Output of a DFT surrogate (not calculations).

ML-r2SCAN+rVV10 predicts that amorphous Zr21.2Hf16.7O34.8N27.3 (remark: a learned potential made the glass) has an energy of formation ΔEf of -2.77 eV per atom.
ML-r2SCAN predicts that Sc7In24SbS48 (space group R3) has an electron effective mass m* of 0.61 m_e.
ML-r2SCAN predicts that Ta6W5Mn (space group Immm) has a ħω_p of 5.07 eV.
ML-r2SCAN gives a Hf5Sn3/Ge(111) Schottky junction a specific interface energy γi of 0.17 J/m^2.
ML-r2SCAN gives amorphous S82Ta15Y3 oxynitride with 25% N (remark: a learned potential made the glass) a per-atom formation energy of -1.83 eV per atom.
ML-r2SCAN+rVV10 with HSE06 band edges predicts that single-layer antimonene in contact with Ti(0001) (remark: this method failed a lab check) has an electron injection barrier of 0.84 eV.
ML-r2SCAN predicts that a ScPt/Ge(111) Schottky junction has a specific interface energy γi of 0.35 J/m^2.
ML-r2SCAN gives K2Cs3P3O10 (space group C2/c) an εs of 7.0.
ML-r2SCAN predicts that a CaPd5Ge(113) slab (space group P4/mmm) has a surface energy of 1.30 J/m^2.
ML-r2SCAN gives AgAlSn (space group P2_1/m) a compression modulus of 69 GPa.
ML-r2SCAN with HSE06's shift predicts that amorphous Si32.2Sc7.6O28.9N31.3 (remark: a learned potential made the glass; this method failed a lab check) has an estimated Eg (Tauc) of 4.46 eV.
ML-r2SCAN+rVV10 gives amorphous Zn20.4W8.9Ge7.8O62.8 (remark: a learned potential made the glass) an energy of formation ΔEf of -1.86 eV per atom.
ML-r2SCAN gives Na2CrZr2Se6 (space group C2/m) a rigidity modulus of 23.1 GPa.
ML-r2SCAN predicts that MgInVS4 (space group Imma) (remark: without LO-TO splitting) has an ω_max(Γ) of 370 cm⁻¹.
ML-r2SCAN with HSE06 band edges gives BeAu on GaN(000-1) (remark: this method failed a lab check) an electron injection barrier of 1.35 eV.
ML-r2SCAN gives HfZr2S (space group P4_2/n) a ħω_p of 1.98 eV.
an ML model of the study of a defect (r2SCAN, against HSE06's band edges) gives magnesium at the indium position in NiInO3 (space group P2_1/c) (remark: further charges may be stable) a formation energy of the defect with the Fermi level at mid-gap, under growth conditions that favour it of 0.97 eV.
ML-r2SCAN+rVV10 predicts that the neutral oxygen vacancy in Sr2PdHfO6 (space group Fm-3m) (O-rich) has a formation enthalpy of 3.05 eV.
ML-HSE06 with spin–orbit coupling predicts that In0.9375Ga0.0625As/Al0.5625Ga0.4375As0.3125Sb0.6875 on InAs(001) (remark: this method failed a lab check) has a valence band lineup (first layer measured from the second layer) of -0.27 eV.
ML-r2SCAN gives LaBi2InS6 (space group P2_1/c) (remark: without LO-TO splitting) an ω_max(Γ) of 310 cm⁻¹.
ML-HSE06, on the structure from r2SCAN predicts that Gd2Mg3W2O12 (space group I41/acd) has an electronic part of the relative permittivity (εel) of 3.83.
ML-r2SCAN+rVV10 predicts that amorphous silver-germanium-antimony-tellurium (28 at.% Ag, 36 at.% Ge, 26 at.% Sb and 10 at.% Te) (remark: a learned potential made the glass) has a Young's modulus of 47.1 GPa.
ML-r2SCAN gives Hf3Si21N32 (space group P-6) a compression modulus of 225 GPa.
ML-r2SCAN predicts that the neutral scandium vacancy in LaMgSc4Cu20 (space group Fmmm) (Sc-rich) has a formation enthalpy of 2.46 eV.
ML-r2SCAN gives ZnAl2SiAs4 (space group I-42m) (remark: without LO-TO splitting) an ω_max(Γ) of 414 cm⁻¹.
ML-r2SCAN and r2SCAN+rVV10 predicts that Li2MnSnSe4 (space group I-4) has an εs of 7.9.
ML-r2SCAN+rVV10 gives amorphous Sb20In16Te64 (remark: a learned potential made the glass) a mass density of 5.81 g/cc.
ML-HSE06 gives As vacancy in LiMnAs (space group P4/nmm) (remark: further charges may be stable) an acceptor ionization energy (0/-) of 1.33 eV.
ML-PBEsol gives a Zr6InC(0001) slab (space group R-3) a surface energy of 1.71 J/m^2.
ML-r2SCAN+rVV10 predicts that W(110) on In2O3(0001) (corundum structure) (remark: this method failed a lab check) has an ideal work of separation (W_sep) of 2.02 J/m^2.
an ML model of the study of adsorption in HSE06 (starting from r2SCAN's structures) gives a FeGe(0001) slab (space group P6/mmm) a ΔE_ads(OH) at the HSE06 level of -0.16 eV.
ML-r2SCAN+rVV10 gives Th3Ge2Sb8F46 (space group P2_1/c) a hole eff. mass of 9.7 m_e.